Machine-learned estimates follow: all values approximate what the named method would give, and none is a calculation or measurement. Some random noise has been added.

Checked the ML-estimated r2SCAN+rVV10 relaxed separation work for a film of Ni(001) on TiO2-ended cubic perovskite-type SrTiO3(001) with C at an areal density of 7.9 nm^-2 at the interface (remark: this method failed a lab check: a work of adhesion's change between two substrates) and got 1.6 J/m².
Method: ML-estimated r2SCAN; property: work of separation after relaxation; structure: NiAl(110) on V2C(111) (ζ-Fe2N structure) with Cl at 0.55 monolayer coverage between them (remark: not checked against measurements); value: 0.0 J/m².
Applied to the Cu(001)/C-ended WC(0001) (tungsten carbide structure) boundary decorated with 7.8e14 atoms/cm² of C (remark: this method has passed no lab check, and failed one on pairs that react), ML-estimated r2SCAN+rVV10 gives the relaxed interfacial work of separation as about 2.05 J/m2.
Applied to the TiN(001)/TiO2-ended SrTiO3(001) (cubic perovskite structure) boundary decorated with O at a dose of 6.6e14 cm^-2 (remark: this method failed a lab check: a work of adhesion's change between two substrates), ML-estimated r2SCAN+rVV10 gives the interfacial work of separation as 1.0 J/m².
Method: ML-estimated r2SCAN+rVV10; property: separation energy per unit area (after relaxation, impurity kept on the side that minimizes the energy); structure: an interface holding 13.1 atoms of C per square nanometre between K(110) and Ti-ended 211 MAX-type Ti2AlN(0001) (remark: this method has passed no lab check, and failed one on pairs that react); value: about 1.78 J/m².
The value we adopt for the ML-estimated r2SCAN+rVV10 relaxed separation energy per unit area of Pt(001) on Si3N4(0001) (β-silicon nitride structure) with C at a coverage of 0.85 ML trapped beneath the film (remark: this method failed its lab check) is 3.51 J/m².
System: the Ni(001)/MgTiO3(10-14) (ilmenite structure) junction incorporating 8.0e14 atoms/cm² of H (remark: this method failed a lab check: a work of adhesion's change between two substrates); functional: ML-estimated r2SCAN+rVV10; impurity-modified work of separation: 1.1 J/m².
The value we adopt for the ML-estimated r2SCAN relaxed adhesion energy (work per area to split the interface, minimized over which surface keeps the impurity) of litharge-type PbO(001) coated with Ru(0001), with Si at a dose of 8.4e14 cm^-2 at the boundary (remark: not checked against measurements) is 0.03 J/m2.
In the case of Cu(001) bonded to TiSi-ended Ti5Si3(0001) (Mn5Si3 structure) with N at 10.5 atoms per nm² in between (remark: this method has passed no lab check, and failed one on pairs that react), the film-substrate work of separation (including relaxation, with the impurity remaining on the surface where it is more stable) from ML-estimated r2SCAN+rVV10 is 1.51 J/m2.
The predicted relaxed separation energy per unit area for Sn(100) in contact with Ga-ended 211 MAX-type Ti2GaC(0001) across an interface containing 13.3 atoms/nm² of Cr (remark: this method has passed no lab check, and failed one on pairs that react), using ML-estimated r2SCAN+rVV10, is about 3.0 J/m².
